Output of a DFT surrogate for known or invented materials.

With ML-r²SCAN, we obtain for Mg2CoCu [Amm2] a transverse acoustic velocity of 2.92 km/s. Calculations on La2Au3AsAl4 [P-4m2] with ML-r²SCAN yield a transverse acoustic velocity of 2.20 km/s. Calculations on intermetallic Pa2Fe3Co [P6_3/mmc] with ML-r²SCAN yield a transverse acoustic velocity of 1.87 km/s. Calculations on ordered GeSe1.5S0.5 [Pm] with ML-r²SCAN+rVV10 yield a transverse acoustic velocity of 1.63 km/s. With ML-r²SCAN+rVV10, we obtain for C11H14In2Hg3NS2 [P-1] a transverse acoustic velocity of 1.35 km/s. Calculations on Ho3Al6Ni3Ge2 (holmium aluminum nickel germanide) [R-3m] with ML-r²SCAN yield a transverse acoustic velocity of 3.27 km/s. Calculations on Y10NiSnSb4 [I422] with ML-r²SCAN yield a transverse acoustic velocity of 2.49 km/s. Calculations on CuCo3As3S5 [R3] with ML-r²SCAN yield a transverse acoustic velocity of 3.56 km/s. Calculations on boron antimonide [F-43m] with ML-r²SCAN yield a transverse acoustic velocity of 3.92 km/s. With ML-r²SCAN, we obtain for Ni2As2In [P4/mbm] a transverse acoustic velocity of 2.01 km/s. Calculations on K3ReO2(InN)4 [P-1] with ML-r²SCAN yield a transverse acoustic velocity of 2.31 km/s. With ML-r²SCAN+rVV10, we obtain for KNa4SnSb3 [P21/c] a transverse acoustic velocity of 1.77 km/s.